Estimates, from a fitted model

For each compound: ML-estimated bandgap [eV]; ML-estimated shear modulus μ [GPa]; ML-estimated volume per atom [Å³]
PtBi$_4$O$_{6.44}$S$_{0.56}$ 1.38 28.8 16.31
SmZn2GaTe5 0.99 19.8 29.3
Pb0.9SeSr0.1 (Fm-3m) 0.42 26.2 29.0
CsCoCuS$_3$ 1.09 15.0 23.8
Li2HfTeS6 2.01 21.2 20.9
K$_2$SnIn$_{0.5}$As$_{1.5}$S$_6$ 2.02 12.1 26.2
KRb2VSe4 1.81 6.7 33.4
B$_{0.85}$Ga$_{0.15}$Br$_3$ 4.19 4.05 30.7